cubic KBr(110) with a cubic SrN<sub>2</sub>O<sub>6</sub>(110) overlayer / ML-r2SCAN+rVV10 with HSE06 band edges / band offset VBM(SrN<sub>2</sub>O<sub>6</sub>) − VBM(KBr) -1.97 eV